C₂H₈Li₂N₁₀O₃ [P-1], O interstitial / ML-r2SCAN with HSE06 band edges (remark: further charges may be stable) / transition level ε(+/0) measured from the VBM: 0.96 eV
MgCd₂ZnTe₄ [I-4], Cd-site Tm / ML-hybrid DFT (HSE06) (remark: further charges may be stable; 4f levels left out) / transition level ε(+/0) measured from the VBM: 2.13 eV
Ta₃SeBr₇ [P3m1], Br-site Sn / ML-hybrid DFT (HSE06) (remark: further charges may be stable) / transition level ε(+/0) measured from the VBM: 0.35 eV
Ba2AsF [R-3m], O on F's site / ML-hybrid DFT (HSE06) (remark: further charges may be stable) / transition level ε(+/0) measured from the VBM: 0.19 eV
CaSiTeO6 [P3], F on O's site / ML-r2SCAN with HSE06 band edges (remark: further charges may be stable) / transition level ε(+/0) measured from the VBM: 3.85 eV
Rb₂CdGeBr₆ [R-3], Br vacancy / ML-DD-RSH-CAM (remark: further charges may be stable) / transition level ε(+/0) measured from the VBM: 2.41 eV
LuVO4 [I41/a], V on Lu's site / ML-hybrid DFT (HSE06) (remark: further charges may be stable) / transition level ε(+/0) measured from the VBM: 1.75 eV
Li₃Zn₂TeAsSe₅ [P2₁], Se-site F / ML-r2SCAN+rVV10 with HSE06 band edges (remark: further charges may be stable) / transition level ε(+/0) measured from the VBM: 0.68 eV